Estimates, from a fitted model

Columns: ML-estimated band gap [eV]; ML-estimated formation enthalpy [eV/at.]; ML-estimated shear modulus [GPa]; ML-estimated thermal conductivity κ [W m⁻¹ K⁻¹]; ML-estimated dielectric constant
ZrGeN2 = 1.7 -0.98 83 8.8 34
Zr0.648Ta0.162Se2 = 0.61 -1.27 22.0 1.65 23
CsEuGeS4 = 1.8 -1.40 12.3 1.17 10
RbAu2(NO3)3 = 3.1 -0.42 7.6 1.00 6.0
Gd2CuS4 = 1.6 -1.79 32.6 1.45 17
Cs2Nb2Tl2Hg6S13 = 2.2 -0.65 13.1 0.351 20
Dy2MgS4 = 3.1 -2.14 25.3 2.83 12
Cs3Au0.75Al0.25O2 = 2.5 -1.43 9.9 0.58 10